Surrogate-model predictions

crystal & method & remark & W_sep [J m⁻²] \\
\hline
NbIr(100) (P4/mmm)/MgSe(100) (Fm-3m) stack & ML-r2SCAN+rVV10 & this method failed a lab check: work of separation & 2.04 \\
Nb(100) (Im-3m)/NdPt2(100) (Fd-3m) stack & ML-r2SCAN+rVV10 & - & 3.86 \\
Pbcn W2C(010) on Fm-3m HfB12(111) & ML-r2SCAN+rVV10 & - & 5.48 \\
MnGa(001) (P4/mmm)/MoS2(0001) (P63/mmc) stack & ML-r2SCAN+rVV10 & this method failed a lab check: work of separation & 1.51 \\
K3OI(100) (Pm-3m)/GaN(11-20) (P63mc) stack & ML-r2SCAN+rVV10 & - & 1.71 \\
Mo3Ge(100) (Pm-3n)/YbIn(100) (Pm-3m) stack & ML-r2SCAN+rVV10 & - & 2.94 \\
Ni5Ge3(100) (C2)/Ge(111) (Fd-3m) stack & ML-r2SCAN+rVV10 & this method failed a lab check: work of separation & 2.52 \\
Fd-3m LaRh2(111) on Pm-3m VTc(111) & ML-r2SCAN+rVV10 & - & 3.6 \\
P63/mmc MoSe2(0001) on P63/mmc Na3P(0001) & ML-r2SCAN+rVV10 & - & 0.42 \\
SrSn(111) (Cmcm)/La2O2Te(102) (I4/mmm) stack & ML-r2SCAN+rVV10 & this method failed a lab check: work of separation & 0.73 \\
BaZrO3(110) (Pm-3m)/PbTiO3(100) (P4mm) stack & ML-r2SCAN+rVV10 & - & 2.02 \\
Im-3m W(110) on Pm-3m TmAu(111) & ML-r2SCAN+rVV10 & - & 3.22 \\
ZrSi(010) (Cmcm)/Co2Si(001) (Pnma) stack & ML-r2SCAN+rVV10 & - & 3.62 \\
AlAs(100) (F-43m)/AgIn5Se8(001) (P-42m) stack & ML-r2SCAN+rVV10 & - & 1.27 \\
Pd(100) (Fm-3m)/Cu2ZnSnS4(100) (I-4) stack & ML-r2SCAN+rVV10 & this method failed a lab check: work of separation & 2.44 \\
Pt2Ge(10-11) (P-62m)/Au(100) (Fm-3m) stack & ML-r2SCAN+rVV10 & - & 2.45 \\
InGaSb2(112) (P-4m2) [zincblende (110)]/CuCl(110) (F-43m) stack & ML-r2SCAN+rVV10 & - & 0.35 \\
LiPb(10-11) (R-3m)/SnO2(100) (P42/mnm) stack & ML-r2SCAN+rVV10 & this method failed a lab check: work of separation & 1.82 \\
Hf5Si3(0001) (P63/mcm)/GaP(111)A (F-43m) stack & ML-r2SCAN+rVV10 & this method failed a lab check: work of separation & 3.14 \\
Pd2Si(10-10) (P-62m)/PtSn2(110) (Fm-3m) stack & ML-r2SCAN+rVV10 & - & 2.24 \\
Fm-3m ScB12(110) on P-43m Cu3VS4(110) & ML-r2SCAN+rVV10 & this method failed a lab check: work of separation & 1.77 \\
ZrTe3(001) (P21/m)/Ti(10-11) (P63/mmc) stack & ML-r2SCAN+rVV10 & - & 2.61 \\
Pnnm CuSe2(010) on Im-3m Ta(100) & ML-r2SCAN+rVV10 & - & 4.12 \\
Ni3C(10-14) (R-3c)/ScSi(010) (Cmcm) stack & ML-r2SCAN+rVV10 & - & 3.98 \\